Estimated by a model fitted to DFT

Imma BaAg2(011)/Cmcm Nb2B3(010) by ML-predicted r2SCAN+rVV10 → work of separation per unit area 1.9 J m-2
P-3m1 ZrTe2(0001)/Fm-3m AcH2(111) by ML-predicted r2SCAN+rVV10 → work of separation per unit area 1.5 J m-2